Estimated by a model fitted to DFT

{"formula": "I4/mmm In(110) on Cmc21 Ge2ON2(100)", "xc": "estimated r2SCAN+rVV10", "remark": "this method failed a lab check: work of separation", "work per unit area to separate the interface into two free surfaces [J m⁻²]": 2.1}
{"formula": "Nb3Ge(100) on TaB2(0001)", "xc": "estimated r2SCAN+rVV10", "work per unit area to separate the interface into two free surfaces [J m⁻²]": 4.8}
{"formula": "MnIr(110) on La2O2Te(101)", "xc": "estimated r2SCAN+rVV10", "remark": "this method failed a lab check: work of separation", "work per unit area to separate the interface into two free surfaces [J m⁻²]": 1.3}
{"formula": "Mg(10-10) on KF(100)", "xc": "estimated r2SCAN+rVV10", "remark": "this method failed a lab check: work of separation", "work per unit area to separate the interface into two free surfaces [J m⁻²]": 0.3}
{"formula": "Pbcn W2C(101) on Im-3m Na(110)", "xc": "estimated r2SCAN+rVV10", "work per unit area to separate the interface into two free surfaces [J m⁻²]": 1.6}
{"formula": "TiSi2(001) (Cmcm) on Mg(0001)", "xc": "estimated r2SCAN+rVV10", "work per unit area to separate the interface into two free surfaces [J m⁻²]": 1.8}
{"formula": "Mo3Ge(100) on LiZnN(110)", "xc": "estimated r2SCAN+rVV10", "remark": "this method failed a lab check: work of separation", "work per unit area to separate the interface into two free surfaces [J m⁻²]": 3}
{"formula": "TiO2(100) (P42/mnm) on ZnAs(001)", "xc": "estimated r2SCAN+rVV10", "work per unit area to separate the interface into two free surfaces [J m⁻²]": 0.4}
{"formula": "ScSi(111) on MgF2(100)", "xc": "estimated r2SCAN+rVV10", "remark": "this method failed a lab check: work of separation", "work per unit area to separate the interface into two free surfaces [J m⁻²]": 0.7}
{"formula": "P4/mmm MnPt(001) on P42/mnm RuO2(100)", "xc": "estimated r2SCAN+rVV10", "work per unit area to separate the interface into two free surfaces [J m⁻²]": 3.6}
{"formula": "PrHg(111) on ScSe(100)", "xc": "estimated r2SCAN+rVV10", "work per unit area to separate the interface into two free surfaces [J m⁻²]": 1.1}
{"formula": "Fe2B(001) on YP(100)", "xc": "estimated r2SCAN+rVV10", "work per unit area to separate the interface into two free surfaces [J m⁻²]": 2.3}